{"formula": "Na4Mg2MnFeF12", "sg": "P212121", "xc": "ML-r²SCAN+U", "mean electron effective mass [m_e]": 6.7}
{"formula": "Na2Os2O7", "sg": "Imma", "xc": "ML-HSE", "predicted band gap [eV]": 0.00}
{"formula": "Sr9Ce4B6AuN16F3", "sg": "P1", "xc": "ML-HSE", "predicted band gap [eV]": 1.61}
{"formula": "InGaAs (50% In)/Al0.9375Ga0.0625As0.3125Sb0.6875 heterojunction on a (001) GaP substrate", "xc": "ML-HSE06 + SOC", "remark": "this method failed a lab check", "electron barrier from the first layer into the second [eV]": -0.03}